Estimated by a model fitted to DFT

compound  symmetry  case  method  result
molybdenite (molybdenum(IV) sulfide)  P63/mmc  vacancy–strontium defect pair (v_S–Sr_Mo)  ML-HSE06  binding energy Eb (Sr_Mo (q = 0) + v_S (q = 0) ⇌ (Sr_Mo–v_S) (q = 0), energy released on pairing) 1.6 eV
zinc-blende carborundum  -  vacancy–copper defect pair (v_Si–Cu_C)  estimated HSE06  binding energy Eb (Cu_C (q = -1) + v_Si (q = -1) ⇌ (Cu_C–v_Si) (q = -2), energy released on pairing) 3.73 eV
hafnium zirconate  Pc  vacancy–magnesium defect pair (v_Hf–Mg_Hf), an ordered alloy  estimated HSE06  binding energy Eb (neutral defects, energy released on pairing) 1.62 eV
zinc-blende SiGe  F-43m  Al on Ge's site next to interstitial Li, an ordered alloy  ML-HSE06  binding energy Eb (neutral defects, energy released on pairing) 1.54 eV
hexagonal La2O3  P-3m1  Ge on La's site next to interstitial Fe  ML-estimated HSE06  binding energy Eb (Ge_La (q = -3) + Fe_i (q = 0) ⇌ (Ge_La–Fe_i) (q = -3), energy released on pairing) 1.17 eV
ZrSiO4  I41/amd  Hf on Zr's site next to Sc on Zr's site  ML-predicted HSE06  binding energy Eb (Hf_Zr (q = 0) + Sc_Zr (q = 0) ⇌ (Hf_Zr–Sc_Zr) (q = 0), energy released on pairing) 0.03 eV
baddeleyite (zirconium oxide)  -  niobium–chlorine defect pair (Nb_Zr–Cl_O)  ML-predicted HSE06  binding energy Eb (Cl_O (q = -1) + Nb_Zr (q = -1) ⇌ (Cl_O–Nb_Zr) (q = -2), energy released on pairing) 0.53 eV
zinc-blende ZnS  F-43m  lanthanum–lanthanum defect pair (La_Zn–La_Zn)  ML-HSE06  binding energy Eb (La_Zn (q = +1) + La_Zn (q = +1) ⇌ (La_Zn–La_Zn) (q = +2), energy released on pairing) -0.35 eV
zinc monoxide  -  vacancy–tantalum defect pair (v_Zn–Ta_Zn)  ML-predicted HSE06  binding energy Eb (Ta_Zn (q = +3) + v_Zn (q = -1) ⇌ (Ta_Zn–v_Zn) (q = +2), energy released on pairing) 2.18 eV
α-quartz silicon(IV) oxide  P3221  potassium–copper defect pair (K_i–Cu_i)  estimated HSE06  binding energy Eb (Cu_i (q = +2) + K_i (q = +1) ⇌ (Cu_i–K_i) (q = +3), energy released on pairing) -1.35 eV
hexagonal germanium oxide  -  lithium–vacancy defect pair (Li_i–v_Ge)  ML-estimated HSE06  binding energy Eb (v_Ge (q = -4) + Li_i (q = +1) ⇌ (v_Ge–Li_i) (q = -3), energy released on pairing) 5.06 eV
bixbyite scandium(III) oxide  -  antimony–fluorine defect pair (Sb_Sc–F_O)  estimated HSE06  binding energy Eb (F_O (q = +1) + Sb_Sc (q = 0) ⇌ (F_O–Sb_Sc) (q = +1), energy released on pairing) 0.39 eV
gallium monophosphide  -  vacancy–silver defect pair (v_Ga–Ag_Ga)  ML-predicted HSE06  binding energy Eb (n-type limit, EF = Ec, energy released on pairing) -1.8 eV
beta-trisilicon tetranitride  -  oxygen–strontium defect pair (O_i–Sr_Si)  ML-HSE06  binding energy Eb (Sr_Si (q = +1) + O_i (q = 0) ⇌ (Sr_Si–O_i) (q = +1), energy released on pairing) 1.8 eV
theta-aluminium oxide  C2/m  lithium–hafnium defect pair (Li_Al–Hf_Al)  ML-predicted HSE06  binding energy Eb (Hf_Al (q = +1) + Li_Al (q = 0) ⇌ (Hf_Al–Li_Al) (q = +1), energy released on pairing) 0.33 eV
hafnium dioxide  Pca21  vacancy–tungsten defect pair (v_Hf–W_Hf)  estimated HSE06  binding energy Eb (W_Hf (q = -4) + v_Hf (q = -4) ⇌ (W_Hf–v_Hf) (q = -8), energy released on pairing) -1.49 eV
aluminium nitride  -  complex formed by a vanadium interstitial and a scandium-for-aluminum substitution  ML-estimated HSE06  binding energy Eb (neutral defects, energy released on pairing) 0.64 eV
hafnon (hafnium(IV) silicate)  -  strontium–tin defect pair (Sr_Si–Sn_Hf)  ML-predicted HSE06  binding energy Eb (Sn_Hf (q = 0) + Sr_Si (q = 0) ⇌ (Sn_Hf–Sr_Si) (q = 0), energy released on pairing) 0.69 eV
elemental silicon  -  fluorine–copper defect pair (F_i–Cu_i)  ML-HSE06  binding energy Eb (n-type limit, EF = Ec, energy released on pairing) 0.75 eV
beta-gallia  C2/m  nickel–selenium defect pair (Ni_i–Se_O)  surrogate HSE06  binding energy Eb (Se_O (q = +2) + Ni_i (q = +2) ⇌ (Se_O–Ni_i) (q = +4), energy released on pairing) -0.91 eV
c-boron monoarsenide  -  zirconium–chlorine defect pair (Zr_B–Cl_As)  estimated HSE06  binding energy Eb (n-type limit, EF = Ec, energy released on pairing) 1.33 eV
α-beryllium monoxide  -  vacancy–copper defect pair (v_O–Cu_Be)  ML-estimated HSE06  binding energy Eb (Cu_Be (q = -1) + v_O (q = -2) ⇌ (Cu_Be–v_O) (q = -3), energy released on pairing) 1.31 eV
indium monophosphide  -  copper–carbon defect pair (Cu_In–C_P)  ML-HSE06  binding energy Eb (C_P (q = -1) + Cu_In (q = 0) + 3 h⁺ ⇌ (C_P–Cu_In) (q = +2), energy released on pairing) 0.56 eV
sinoite (disilicon dinitride oxide)  -  zirconium–fluorine defect pair (Zr_Si–F_N)  ML-estimated HSE06  binding energy Eb (F_N (q = +2) + Zr_Si (q = 0) ⇌ (F_N–Zr_Si) (q = +2), energy released on pairing) 0.85 eV
bixbyite indium sesquioxide  -  magnesium–iodine defect pair (Mg_In–I_O)  ML-estimated HSE06  binding energy Eb (neutral defects, energy released on pairing) 2.87 eV
diamond-cubic Ge  Fd-3m  Cu on Ge's site next to interstitial Na  surrogate HSE06  binding energy Eb (Cu_Ge (q = -1) + Na_i (q = +1) ⇌ (Cu_Ge–Na_i) (q = 0), energy released on pairing) 0.55 eV
cubic diamond (carbon)  -  fluorine–oxygen defect pair (F_i–O_C)  surrogate HSE06  binding energy Eb (O_C (q = +1) + F_i (q = -1) ⇌ (O_C–F_i) (q = 0), energy released on pairing) 3.76 eV
gallium monoarsenide  -  selenium–hafnium defect pair (Se_As–Hf_Ga)  ML-HSE06  binding energy Eb (EF = Ev + Eg/2, energy released on pairing) -0.35 eV
ceria (cerium(IV) oxide)  Fm-3m  vacancy–beryllium defect pair (v_Ce–Be_Ce)  surrogate HSE06  binding energy Eb (Be_Ce (q = -2) + v_Ce (q = -2) ⇌ (Be_Ce–v_Ce) (q = -4), energy released on pairing) 0.71 eV
gallium mononitride  -  vacancy–sulfur defect pair (v_Ga–S_N)  estimated HSE06  binding energy Eb (S_N (q = +1) + v_Ga (q = -2) ⇌ (S_N–v_Ga) (q = -1), energy released on pairing) 2.58 eV
h-boron nitride  P63/mmc  lithium–carbon defect pair (Li_B–C_B)  ML-HSE06  binding energy Eb (C_B (q = +1) + Li_B (q = -1) ⇌ (C_B–Li_B) (q = 0), energy released on pairing) 2.11 eV
CuAu-I ordered In0.5Ga0.5As  P-4m2, No. 115  substitutional carbon on the arsenic site next to substitutional bromine on the arsenic site, ordered alloy structure  estimated HSE06  binding energy Eb (neutral defects, energy released on pairing) 1.2 eV